Estimated by a model fitted to DFT

ZrGe$_2$(010) [Cmcm] with an YSi$_2$(101) [I4$_1$/amd] overlayer / ML-r2SCAN+rVV10 / interfacial work of separation 2.43 J/m^2
Al3Sc(111) on TaN(110) (rock salt structure) / ML-r2SCAN+rVV10 (remark: this method has passed no lab check, and failed one on pairs that react) / interfacial work of separation 3.29 J/m^2
HfGe$_2$(010) [Cmcm] with a PtSe$_2$(0001) [P$\bar{3}$m1] overlayer / ML-r2SCAN+rVV10 / interfacial work of separation 1.23 J/m^2
BaCu$_2$O$_2$(001) [I4$_1$/amd] with a LiAlSi(110) [F$\bar{4}$3m] overlayer / ML-r2SCAN+rVV10 / interfacial work of separation 1.55 J/m^2
P21/c Sr2B2O5(001) on Pm-3m RbCaF3(110) / ML-r2SCAN+rVV10 / interfacial work of separation 0.73 J/m^2
WS$_2$(0001) [P6$_3$/mmc] with a CaSnO$_3$(0001) [R$\bar{3}$] overlayer / ML-r2SCAN+rVV10 / interfacial work of separation 0.46 J/m^2
InF$_3$(0001) [R$\bar{3}$c] with a Pt$_2$B(10$\bar{1}$0) [P6$_3$/mmc] overlayer / ML-r2SCAN+rVV10 (remark: this method failed a lab check: work of separation) / interfacial work of separation 0.94 J/m^2
SiO$_2$(100) [P4$_1$2$_1$2] with a TaSi$_2$(10$\bar{1}$0) [P6$_4$22] overlayer / ML-r2SCAN+rVV10 (remark: this method failed a lab check: work of separation) / interfacial work of separation 2.96 J/m^2